Estimates, from a fitted model

Columns: ML-estimated atomic volume [Å³ per atom]; ML-estimated heat of formation [eV/at.]; ML-estimated Debye temperature [K]; ML-estimated coefficient of thermal conductivity [W/(cm K)]; ML-estimated bulk modulus B [GPa]
IrAgKS3 | 22.0, -0.61, 196, 0.0124, 41.3
ScCs2KF6 | 19.37, -3.60, 262, 0.0113, 34.1
C4O2FN2Br | 14.95, -0.31, 197, 0.0199, 9.7
GaLa3Cl3 | 29.7, -1.85, 230, 0.064, 46.1
Ba3Ge4Ni4 | 22.6, -0.52, 221, 0.076, 61
PbPdAgBe5Ba2 | 19.39, -0.22, 257, 0.122, 59
C2/c CrH6S4O5 | 12.54, -0.89, 287, 0.0172, 16.6
Ba2Ag5S6 | 22.9, -0.83, 193, 0.00461, 45.7
Eu2SiN2O8 | 12.59, -2.17, 370, 0.0284, 88
POF3 | 14.65, -2.68, 240, 0.0179, 11.1
Ni10ZnS3 | 12.09, -0.33, 349, 0.094, 161
H14RhC6Se2F4 | 10.34, -0.45, 243, 0.0163, 12.0
CaFe2C2HO9 | 10.50, -1.84, 490, 0.0354, 101
Y2CaO4 | 13.82, -3.74, 493, 0.0291, 121
P4/mnc Tl2SCl6 | 26.8, -0.68, 148, 0.0062, 20.3
Sn7Ga3K3S20 | 25.6, -0.81, 219, 0.0112, 24.8
Fe2Cr2La2O9 | 11.79, -2.70, 504, 0.0414, 156
C7Cs3Br2F2ClN3 | 22.8, -0.64, 138, 0.0092, 10.5
TiSiS4 | 21.2, -1.12, 313, 0.0233, 31.0
Zr2NaSb3S12 | 23.9, -0.85, 233, 0.0128, 31.5
CuNa2GeO4 | 13.05, -1.75, 386, 0.0379, 68
SmZnSn | 23.8, -0.66, 286, 0.059, 65
Cs2W2O7 (cesium ditungstate) | 17.43, -2.32, 219, 0.0129, 39.6
Sc4La2Ba3Te12 | 33.1, -1.67, 197, 0.0081, 40.9
Cr2FeCa4S6F4 | 17.11, -2.35, 367, 0.0209, 72
Ba13Er8Cu4Pt4O37 | 14.71, -2.72, 341, 0.0183, 122
BH8C7S3F | 11.70, -0.17, 251, 0.0208, 11.7
Cr4Nb3B7 | 9.68, -0.64, 788, 0.294, 268
Ba2MnSi2S7 | 25.0, -1.55, 261, 0.0113, 41.8
Mg4Ti | 21.8, 0.00, 386, 0.243, 47.8
Sn4Re3Ho2 | 20.8, -0.31, 258, 0.068, 122
Tl2PtF6 | 16.40, -1.77, 150, 0.0083, 26.7